Formula; Symmetry; Case; Method; Remark; Result
P2Te2S; C2/m, no. 12; (201) surface plane; ML-r2SCAN+rVV10; -; valence band maximum below the vacuum level 5.06 eV
C6H16Ag2Br4N2; P21/c; -; ML-r2SCAN+rVV10; -; conduction-band effective mass 0.74 mₑ
gallium nitride–Ga0.6Si0.4O1.24N0.31 interface; -; -; ML-r2SCAN with hybrid band edges; "a learned potential made the glass; this method failed a lab check"; conduction-edge offset (barrier for electrons) 1.48 eV
Mg2Ti3O8; P63mc; -; ML-DFT-HSE06; -; electronic dielectric constant 4.21
V2AlLi3O8; Cm, no. 8; neutral O-site vacancy (v_O), in the oxygen-rich limit; ML-DFT-r2SCAN; -; defect formation energy 4.58 eV
Si3Ti gate on hafnium oxide; -; -; ML-DFT-r2SCAN; "a learned potential made the glass; this method failed a lab check"; effective workfunction Φ_eff 3.80 eV
melt-quenched amorphous Ba0.82Bi0.18O1.09; -; -; ML-r2SCAN+rVV10; a learned potential made the glass; modulus of elasticity 36.2 GPa
magnesium phosphide (110) [Ia-3] covered by VFeSb(110) [F-43m]; -; -; ML-r2SCAN+rVV10; this method failed a lab check; ideal work of separation 2.06 J m-2
NiMn3Mo2; P63/mmc, no. 194; -; ML-DFT-r2SCAN; -; intraband plasma frequency 1.86 eV
La2ScIn12N15; P3; -; ML-DFT-r2SCAN; -; r2SCAN-calculated ε_inf 7.90
Sr2Sc2O5; Ima2; (211) surface; ML-r2SCAN+rVV10; -; surface energy σ 1.44 J m-2
SrPt2Al; Fm-3m; -; ML-r2SCAN+rVV10; -; B_0 92 GPa